# Output of a DFT surrogate for materials that may not exist

Calculations on Mn and Zn on each other's sites in ZnMn3S4 [P-43m] (charge: 0) with ML-r2SCAN+rVV10 yield an antisite pair formation energy (nearby sites) of 0.51 eV.
With ML-r2SCAN meta-GGA, we obtain for Y2Cu3Si3Ni11 [Fdd2] a heat of formation of -0.43 eV atom⁻¹.
Calculations on cubic perovskite NaMgF3 with ML-r2SCAN meta-GGA yield an ε_inf of 1.94.
With ML-r2SCAN meta-GGA, we obtain for the (10-13) surface of ZnSO3 [P3m1] (from the bulk band edges) a valence band maximum below the vacuum level of 7.21 eV.
Calculations on S_i in Rb2Mg2S3 [C2/m, monoclinic] (defect formation energy minimized over growth conditions) with ML-r2SCAN with HSE06 band edges (remark: further charges may be stable) yield a formation energy with the Fermi level at midgap of 0.88 eV.
Calculations on Ca(IO3)2·H2O [C2/c] with ML-r2SCAN meta-GGA yield a mh of 4.7 m_0.
With ML-r2SCAN meta-GGA, we obtain for In solute in Mo at 500 K a ΔG_seg (bulk → GB) of -0.95 eV.
Calculations on Pb4(HF2)(PF6)3F4 [P-1, triclinic] with ML-HSE06 hybrid DFT yield a predicted band-gap energy of 7.27 eV.
Calculations on the (21-34) surface plane of NaAc2WO6 [R-3, rhombohedral] with ML-RPBE yield an E_ads of CO (RPBE) of -0.67 eV.
Calculations on the (212) surface plane of Fe3Sn4Pd2Pt18 [P4_2/mnm, tetragonal] with ML-r2SCAN meta-GGA yield a surface energy per unit area of 1.63 J/m^2.
Calculations on Zr3Ti5N8 [R-3m, rhombohedral] with ML-r2SCAN meta-GGA yield a predicted band-gap energy of 0.00 eV.
Calculations on double-layer TaNi2Te3 with ML-r2SCAN+rVV10 (remark: this method failed a lab check) yield a work of separation W_sep of 0.354 J/m^2.